A fitted model's guesses for materials that may not exist (not first-principles results).

Calculations on MgUSn2S6 in R3 with ML-r2SCAN+rVV10 shifted to the HSE06 gap yield a birefringence in the long-wavelength limit of 0.174.
Calculations on C2H9Bi5S7 in P-1 with ML-r2SCAN+rVV10 shifted to the HSE06 gap yield a birefringence in the long-wavelength limit of 0.237.
With ML-r2SCAN shifted to the HSE06 gap, we obtain for Sr2PaP3 in Immm a birefringence in the long-wavelength limit of 0.36.
Calculations on Ag₂Al₂PoS₃ in C2 with ML-r2SCAN+rVV10 shifted to the HSE06 gap yield a birefringence in the long-wavelength limit of 0.098.
With ML-r2SCAN+rVV10 shifted to the HSE06 gap, we obtain for CsRbSeTe in P2₁/m a birefringence in the long-wavelength limit of 0.50.
With ML-r2SCAN shifted to the HSE06 gap, we obtain for weberite-type Y₃TaO₇ in C222₁ a birefringence in the long-wavelength limit of 0.048.
Calculations on CaLa₆Bi₄O₁₀ in P1 with ML-r2SCAN+rVV10 shifted to the HSE06 gap yield a birefringence in the long-wavelength limit of 1.03.
With ML-r2SCAN+rVV10 shifted to the HSE06 gap, we obtain for BaSbF5 in P1 a birefringence in the long-wavelength limit of 0.053.
Calculations on LiMn(SeO₄)(OH) in P2₁/c with ML-r2SCAN+U shifted to the HSE06 gap yield a birefringence in the long-wavelength limit of 0.039.
Calculations on Cd₂CrWO₆ in Cc with ML-r2SCAN+U shifted to the HSE06 gap yield a birefringence in the long-wavelength limit of 0.116.
With ML-r2SCAN+rVV10 shifted to the HSE06 gap, we obtain for Zn3TeSeS in P-62c a birefringence in the long-wavelength limit of 0.0225.
Calculations on Co₆Cl₇F₅ in C2 with ML-r2SCAN+U shifted to the HSE06 gap yield a birefringence in the long-wavelength limit of 0.062.
With ML-r2SCAN shifted to the HSE06 gap, we obtain for La₂ScInO₆ in P2₁/c a birefringence in the long-wavelength limit of 0.034.
Calculations on C6H9Br3N2O5Sn in P-1 with ML-r2SCAN+rVV10 shifted to the HSE06 gap yield a birefringence in the long-wavelength limit of 0.177.
Calculations on Ra₃Sb₄O in P2₁/c with ML-r2SCAN+rVV10 shifted to the HSE06 gap yield a birefringence in the long-wavelength limit of 0.57.
With ML-r2SCAN shifted to the HSE06 gap, we obtain for Tl₂Te₃O₇ in P2₁ a birefringence in the long-wavelength limit of 0.067.
Calculations on Mn₃Zn₂GaMo₅O₂₂ in P1 with ML-r2SCAN+U shifted to the HSE06 gap yield a birefringence in the long-wavelength limit of 0.076.
Calculations on Si₅H₄ClNO₃S in P2₁/c with ML-r2SCAN+rVV10 shifted to the HSE06 gap yield a birefringence in the long-wavelength limit of 0.091.
With ML-r2SCAN+rVV10 shifted to the HSE06 gap, we obtain for H₃₀C₂₇N₂O₄F₂ in P1̄ a birefringence in the long-wavelength limit of 0.28.
Calculations on LaCrGeO₅ in Pbam with ML-r2SCAN+U shifted to the HSE06 gap yield a birefringence in the long-wavelength limit of 0.049.
With ML-r2SCAN+rVV10 shifted to the HSE06 gap, we obtain for Ba2Ca2Sb2S in I4/mmm a birefringence in the long-wavelength limit of 0.143.
With ML-r2SCAN shifted to the HSE06 gap, we obtain for RbScO2 in I-42d a birefringence in the long-wavelength limit of 0.0131.
With ML-r2SCAN shifted to the HSE06 gap, we obtain for Sr₂Ca₂Al₄Ge₅O₂₀ in C2/c a birefringence in the long-wavelength limit of 0.0225.
Calculations on Pb4SrF10 in R-3m with ML-r2SCAN shifted to the HSE06 gap + SOC yield a birefringence in the long-wavelength limit of 0.0035.